{"formula": "(112) KZr₄In₃ surface", "sg": "P4̄m2, No. 115", "xc": "ML-r2SCAN", "E_ad of O using r²SCAN [eV]": -3.1}
{"formula": "Pt4SO7", "sg": "C2/m", "case": "(11-1) surface", "xc": "ML-RPBE", "E_ads(H) from RPBE [eV]": -0.7}
{"formula": "Gd3Cu4Sn4", "sg": "Immm", "case": "(121) surface", "xc": "an ML model of the study of adsorption in HSE06+D4 (starting from r²SCAN's structures)", "HSE06+D4 adsorption energy of hydrogen [eV]": -0.5}
{"formula": "(001) PdSi₄O₉N₂ surface", "sg": "P1̄, No. 2", "xc": "ML-BEEF-vdW, on RPBE's structures", "H adsorption energy (BEEF-vdW) [eV]": -0.3}
{"formula": "(111) MgCo₃ surface", "sg": "Pm3̄m, No. 221", "xc": "ML-RPBE", "E_ads(H) from RPBE [eV]": -0.5}
{"formula": "(001) La₂InAsRhAu₇ surface", "sg": "P4₂/mmc, No. 131", "xc": "ML-r2SCAN", "E_ad of N using r²SCAN [eV]": 1.4}
{"formula": "(110) HfIr₄Sn₆ surface", "sg": "I4̄2m, No. 121", "xc": "ML-RPBE", "E_ads(O) from RPBE [eV]": -0.5}
{"formula": "(001) PuCo₂Si₂ surface", "sg": "I4/mmm, No. 139", "xc": "ML-BEEF-vdW, on RPBE's structures", "H adsorption energy (BEEF-vdW) [eV]": -0.3}
{"formula": "(102) stannite CuZn₂GaS₄ surface", "xc": "an ML model of the study of adsorption in HSE06 (starting from r²SCAN's structures)", "E_ads(O) from HSE06 [eV]": 2.4}
{"formula": "(010) LuCoGe₂ surface", "sg": "Cmcm, No. 63", "xc": "ML-r2SCAN", "DFT-r2SCAN HCOO adsorption energy [eV]": -2.8}
{"formula": "(100) trimolybdenum silicide surface", "sg": "Pm3̄n, No. 223", "xc": "ML-RPBE", "E_ads(H) from RPBE [eV]": -0.7}
{"formula": "(110) La₃Pt₆Se₁₁S₃ surface", "sg": "I4/mmm, No. 139", "xc": "ML-RPBE", "CO adsorption energy using the revised PBE functional of Hammer, Hansen and Nørskov [eV]": -0.9}
{"formula": "Ba3Sr9GaMo3N12", "sg": "P63/m", "case": "(21-30) surface", "xc": "an ML model of the study of adsorption in HSE06+D4 (starting from r²SCAN's structures)", "OH adsorption energy (HSE06+D4) [eV]": -2.4}
{"formula": "(110) silver thiophosphate surface", "sg": "Pmn2₁, No. 31", "xc": "an ML model of the study of adsorption in HSE06+D4 (starting from r²SCAN's structures)", "HSE06+D4 adsorption energy of hydrogen [eV]": 1.2}
{"formula": "(0001) Ti₂CdC MAX phase surface", "xc": "ML-RPBE", "CO adsorption energy using the revised PBE functional of Hammer, Hansen and Nørskov [eV]": -2.7}
{"formula": "(110) AuCu₂Bi₄ surface", "sg": "C2/m, No. 12", "xc": "an ML model of the study of adsorption in HSE06 (starting from r²SCAN's structures)", "E_ads(S) from HSE06 [eV]": -0.1}